{"compound": "MgIn2O4", "space_group": "Fd-3m", "system": "Mg migration by the interstitial mechanism, charge: 1, path: the easiest", "method": "ML-HSE06 on a learned potential's paths", "migration barrier [eV]": 1.23}
{"compound": "CdSe(000-1) contacted by Ti2Cu3", "method": "ML-DFT (r2SCAN)", "interface energy [J/m²]": -0.45}